Surrogate-model predictions (not simulated directly).

Calculations on K4SnS4 (space group P-421c) (at 300 K) with ML-r²SCAN yield an isotopically pure κph of 0.7 W/(m K).
Calculations on O migration by the vacancy mechanism in Ti7WO8 (space group Fm-3m) (path: the easiest) with ML-r²SCAN on a learned potential's paths yield an activation energy for migration of 2.3 eV.
Calculations on RuAl(110) on BeAl2O4(101) with ML-r²SCAN+rVV10 with HSE06 band edges yield a ΦBn of 4.5 eV.
Calculations on Ag(111) on Al-terminated Ti2AlC(0001) with ML-r²SCAN+rVV10 (remark: this method failed a lab check) yield an ideal work of separation (W_sep) of 2.4 J m-2.